1. Ca4V2O9 [P-1]: ML-r²SCAN+U mh 14 m_e
2. AlBi3Sb2O11 [Pc]: ML-r2SCAN mh 5 m_e
3. YPSe4 [I41/acd]: ML-r²SCAN+rVV10 mh 1.4 m_e
4. SrHClF2 [P-43m]: ML-r2SCAN mh 2.9 m_e
5. TlSbF6 [R-3m]: ML-r²SCAN+rVV10, averaged at 300 K average hole effective mass 2.4 m_e
6. GdLi3N2 [Aea2]: ML-r²SCAN, averaged at 300 K, over all directions average hole effective mass 1.3 m_e
7. In21H28Cl6O3 [P1]: ML-r²SCAN+rVV10 mh 4 m_e
8. CrGeNbO6 [P4_2nm]: ML-r²SCAN+U mh 7 m_e
9. Sr6NbSiAgS9 [P2_1]: ML-r²SCAN+rVV10 mh 4 m_e
10. NbRbN2 [C2/m]: ML-r2SCAN mh 1.1 m_e
11. VTiO4 [Pm]: ML-r²SCAN+U mh 4 m_e
12. Cu4PaSe4 [Cmcm]: ML-r2SCAN mh 3.0 m_e
13. GaBiCl6 [Cm]: ML-r2SCAN mh 5 m_e
14. MgGa2SiAs4 [I-42m]: ML-r2SCAN mh 0.4 m_e
15. Sn2Cd2Rb3CsTe8 [Fddd]: ML-r²SCAN+rVV10 mh 1.1 m_e
16. Si24H28N2O6 [P-1]: ML-r²SCAN+rVV10 mh 4 m_e
17. Zn3Ir5Nb5Mg2Sb2 [Imm2]: ML-r2SCAN mh 0.8 m_e
18. Mg3U3Ag2WS12 [Imma], carriers: holes: ML-HSE06 with spin-orbit coupling where it matters, averaged at 300 K, over all directions HSE06 mean hole effective mass mh* 2.5 m_e
19. Sn4NaCs3 [Cmcm]: ML-r2SCAN mh 1.0 m_e
20. TiZnCu2O4 [P2/m]: ML-r2SCAN mh 1.9 m_e
21. Ni5Ca2Ba4F25 [C2/c]: ML-r²SCAN+U mh 14 m_e
22. PtZrBa2O6 [C2/m]: ML-r2SCAN mh 2.7 m_e
23. InLa2Se4 [P-1]: ML-r²SCAN+rVV10 mh 1.7 m_e
24. ZnMn6Si12H33N11 [P2_1]: ML-r²SCAN+rVV10 mh 10 m_e
25. CuMg2Ca2P3 [P-1]: ML-r²SCAN+rVV10 mh 0.5 m_e
26. BaP3NO11 [P1]: ML-r2SCAN mh 16 m_e
27. AuCuAl2S4 [I-42m]: ML-r2SCAN mh 1.3 m_e
28. ZnSb2O3F2 [Pnma]: ML-r²SCAN+rVV10 mh 2.5 m_e
29. Al2Mg3As4 [P-3m1]: ML-r²SCAN+rVV10 mh 0.5 m_e
30. Mg4CsSb3 [P4/mmm]: ML-r²SCAN+rVV10 mh 0.7 m_e
31. Hg4Mg2Rb3As2Br2Cl7 [C2/c]: ML-r²SCAN+rVV10 mh 1.6 m_e
32. HgZn2MoO6 [P1]: ML-r2SCAN mh 2.4 m_e